Estimated by a model fitted to DFT

baddeleyite-type HfO₂, complex of a Nb dopant on a Hf site and a Te dopant on an O site / estimated DFT-HSE06 (remark: shallow levels aren't counted) / transition level above valence band (-2/-3) 5.57 eV
4H-SiC (P63mc), B on C's site next to interstitial Cu / ML-predicted DFT-HSE06 (remark: shallow levels aren't counted) / transition level above valence band (+1/0) 0.26 eV